Estimated by a model fitted to DFT

{"compound": "palmierite-type Ba₃V₂O₈ (0001) with an antifluorite K₂Te (111) overlayer", "method": "surrogate r2SCAN+rVV10", "work of separation [J/m²]": 0.7}
{"compound": "I4/m Nb5Te4(100) on Pm-3m FeNi3(100)", "method": "surrogate r2SCAN+rVV10", "work of separation [J/m²]": 1.4}
{"compound": "tetragonal CsAgO (110) with a hexagonal Sc₅Si₃ (101̄0) overlayer", "method": "surrogate r2SCAN+rVV10", "remark": "this method failed a lab check: work of separation", "work of separation [J/m²]": 2}
{"compound": "tetragonal Rb₂HgO₂ (001) with a tetragonal Ba₂ZrO₄ (001) overlayer", "method": "surrogate r2SCAN+rVV10", "work of separation [J/m²]": 0.9}
{"compound": "cubic TiW (100) [bcc (100)] with a CuAu-I-type MnPt (001) overlayer", "method": "surrogate r2SCAN+rVV10", "work of separation [J/m²]": 4.2}
{"compound": "cubic Yb (100) with a tetragonal MnIr (112) overlayer", "method": "surrogate r2SCAN+rVV10", "work of separation [J/m²]": 3.1}
{"compound": "cubic AlAs (110) with an orthorhombic MoGe₂ (001) overlayer", "method": "surrogate r2SCAN+rVV10", "remark": "this method failed a lab check: work of separation", "work of separation [J/m²]": 1.7}
{"compound": "rhombohedral Ni₃S₂ (213̄1) with a hexagonal NbN (101̄1) overlayer", "method": "surrogate r2SCAN+rVV10", "work of separation [J/m²]": 2.7}
{"compound": "Fm-3m Co2MnAl(100) on Pm-3m YMg(110)", "method": "surrogate r2SCAN+rVV10", "work of separation [J/m²]": 3.2}
{"compound": "P4/mmm MnPt(110) on Pm-3m Ni3Ge(110)", "method": "surrogate r2SCAN+rVV10", "work of separation [J/m²]": 3.9}
{"compound": "Fm-3m CaS(100) on R-3m AgScO2(01-12)", "method": "surrogate r2SCAN+rVV10", "work of separation [J/m²]": 0.7}
{"compound": "orthorhombic InPO₄ (011) with a L12 NbRh₃ (100) overlayer", "method": "surrogate r2SCAN+rVV10", "remark": "this method failed a lab check: work of separation", "work of separation [J/m²]": 2.2}
{"compound": "hexagonal LaGa₂ (0001) with a L12 NbRh₃ (100) overlayer", "method": "surrogate r2SCAN+rVV10", "work of separation [J/m²]": 3.9}
{"compound": "cubic Li₂AgSb (110) with a cubic HfRu (110) overlayer", "method": "surrogate r2SCAN+rVV10", "remark": "this method failed a lab check: work of separation", "work of separation [J/m²]": 2.5}
{"compound": "R32 Ni3Se2(01-12) on P4/mmm CuAu(001)", "method": "surrogate r2SCAN+rVV10", "work of separation [J/m²]": 1.9}
{"compound": "monoclinic V₂O₅ (001) with a ζ-Fe2N-type W₂C (101) overlayer", "method": "surrogate r2SCAN+rVV10", "remark": "this method failed a lab check: work of separation", "work of separation [J/m²]": 3.5}
{"compound": "tetragonal TeO₂ (101) with a cubic BP (110) overlayer", "method": "surrogate r2SCAN+rVV10", "work of separation [J/m²]": 1.1}
{"compound": "orthorhombic NiGe (001) with a hexagonal Hf₃Al₃C₅ (0001) overlayer", "method": "surrogate r2SCAN+rVV10", "work of separation [J/m²]": 2.6}
{"compound": "P63/mmc Co(10-11) on Pm-3m HoMg(110)", "method": "surrogate r2SCAN+rVV10", "work of separation [J/m²]": 3.3}
{"compound": "Im-3m K(111) on Fm-3m CoSi2(111)", "method": "surrogate r2SCAN+rVV10", "work of separation [J/m²]": 1.2}
{"compound": "Fm-3m Ag(100) on Pm-3m LaSn3(110)", "method": "surrogate r2SCAN+rVV10", "work of separation [J/m²]": 1.5}
{"compound": "orthorhombic CaSnO₃ (001) with a cubic MgAl₂O₄ (110) overlayer", "method": "surrogate r2SCAN+rVV10", "work of separation [J/m²]": 2.7}
{"compound": "Be(0001) on Ti-ended Ti2AlC(0001) (211 MAX structure)", "method": "surrogate r2SCAN+rVV10", "remark": "this method has passed no lab check, and failed one on pairs that react", "work of separation [J/m²]": 4.4}
{"compound": "tetragonal NaMgAs (001) with an orthorhombic Zn₂SnO₄ (001) [spinel (100)] overlayer", "method": "surrogate r2SCAN+rVV10", "work of separation [J/m²]": 1.3}